ML estimates for known or invented materials (not simulated directly):

SrGeB26P5 [P1, no. 1] by ML-r2SCAN meta-GGA → conduction-band effective mass 0.70 m₀
TiN (001) bonded to SnO2 (110) (rutile structure) by ML-r²SCAN+rVV10 with HSE06 band edges → Schottky barrier Φn -0.60 eV
Cd2AsN3 [Cmc21, no. 36], (010) surface by an ML model of the study of adsorption in HSE06 (starting from r²SCAN+rVV10's structures) → hybrid-DFT (HSE06) adsorption energy for *S -0.24 eV
Ga2MgSiAs4 [I-42m, no. 121], Al_{Mg} center, optimal growth conditions for forming the defect by ML-r²SCAN with HSE06 band edges (remark: further charges may be stable) → defect formation energy at mid-gap 0.14 eV
TaSi [Cm, no. 8] by ML-r2SCAN meta-GGA → intrinsic resistivity at 300 K 38.2 uOhm cm
TiN(001) on Si3N4(0001) (α-silicon nitride structure) by ML-r²SCAN+rVV10 (remark: this method failed a lab check) → interfacial work of separation 1.91 J/m^2
ZnB4Sb3 [P2] by ML-r²SCAN+rVV10, quasi-harmonic to first order → direction-averaged linear expansion coefficient αL(300 K) computed with the r2SCAN functional 6.4 10⁻⁶/K
HfTiSn6 [P63/mmc], (10-10) surface by ML-r2SCAN meta-GGA → γ_surf 0.63 J/m^2
cadmium metavanadate [C2/m, no. 12], Tm_{Cd} center, optimal growth conditions for forming the defect by ML-r²SCAN with HSE06 band edges (remark: further charges may be stable) → defect formation energy at mid-gap -0.27 eV
BeP2 [C2/c], Ge on P's site by ML-r²SCAN with HSE06 band edges (remark: further charges may be stable) → trap level Et − Ev (1-/0) 0.55 eV
CuSb2WO9 [P42/mnm, no. 136], (001) surface, from the bulk band edges by ML-r²SCAN+U → ionization potential 7.46 eV
a-LaTeOx (La:Te = 84:16) by ML-r2SCAN meta-GGA (remark: a learned potential made the glass) → static relative permittivity εr 23.6